Estimates from a network trained on simulations for materials that may not exist:

Task: estimate the ML-r2SCAN+rVV10 result for Cu₂H₆C₂ICl (#11).
Answer: hole mass 3.6 m_e

Q: What does ML-r2SCAN+rVV10 with HSE06 band edges give for the AuAl₂(111)/1L-phosphorene contact (remark: this method failed a lab check)?
A: The electron barrier is 0.42 eV.

Task: estimate the ML-r2SCAN+rVV10 with HSE06 band edges result for the X1 oxyorthosilicate-type La₂SiO₅(−101)–Al(001) interface.
Answer: electron barrier 2.15 eV

Task: estimate the ML-r²SCAN result for amorphous Ti40Al38Zr22 oxynitride with 45% N (remark: a learned potential made the glass).
Answer: static dielectric constant 22.6